Learned estimates of DFT results for real and hypothetical materials (not calculations).

formula	space group	theory	remark	result
silver bismuth selenide (AgBiSe2)	Fd-3m, No. 227	ML-r2SCAN meta-GGA	-	bulk modulus B0 61 GPa
Re2P on H-terminated diamond(100)	-	ML-r2SCAN with HSE06 band edges	this method failed a lab check	n-type SBH 4.91 eV
I41/amd CaCrO4(100) covered by P21/c Ba2Bi2O5(100)	-	ML-r2SCAN+rVV10 with HSE06 band edges	-	Ev(Ba2Bi2O5) - Ev(CaCrO4) 2.24 eV
ZrO2 covered by crystalline Nb3HfN4	-	ML-r2SCAN meta-GGA	a learned potential made the glass; this method failed a lab check	metal gate effective work function 3.60 eV
HfCoIn	P-62m, No. 189	ML-r2SCAN meta-GGA	-	shear elastic modulus 62 GPa
La20Hg2H28Br11O10F3	P4/nmm, No. 129	ML-r2SCAN+rVV10	-	electron effective mass 1.27 m₀
Fm-3m Pt(111) grown on P63mc BeO(10-10)	-	ML-r2SCAN+rVV10	this method failed a lab check	separation work 1.03 J/m²
Tc8Cr(100) surface	I4/mmm, No. 139	ML-r2SCAN meta-GGA	-	vacuum work function 4.06 eV